At the ML-r²SCAN+rVV10 level, Sr2BaAs2(101) surface (Ibam) shows a surface energy per unit area of 0.66 J m-2. At the ML-r²SCAN+rVV10 level, amorphous B92Ta8 oxide (remark: a learned potential made the glass) shows a tensile modulus of 36.6 GPa.